Estimated by a model fitted to DFT

Calculations on RbDyS2 (10-11)/Ba3P14 (010) with ML-estimated r2SCAN+rVV10 yield a work of separation of 0.5 J/m².
With ML-estimated r2SCAN+rVV10, we obtain for ZrN (100)/hexagonal La (0001) a work of separation of 2.1 J/m².
With ML-estimated r2SCAN+rVV10, we obtain for Al (100)/Zr3O (10-11) a work of separation of 2.9 J/m².
Calculations on Cmce KO(010) on P63mc ZnO(10-10) with ML-estimated r2SCAN+rVV10 yield a work of separation of 0.8 J/m².
Calculations on Fm-3m Co2MnGa(110) on F-43m NbFeSb(110) with ML-estimated r2SCAN+rVV10 (remark: this method failed a lab check: work of separation) yield a work of separation of 4.2 J/m².
With ML-estimated r2SCAN+rVV10, we obtain for bcc W (100)/MnF2 (100) (remark: this method failed a lab check: work of separation) a work of separation of 1.9 J/m².
With ML-estimated r2SCAN+rVV10, we obtain for Nb3Ge (110)/Ta (110) a work of separation of 4.3 J/m².
Calculations on Tc (0001)/MoO3 (100) with ML-estimated r2SCAN+rVV10 (remark: this method failed a lab check: work of separation) yield a work of separation of 1.7 J/m².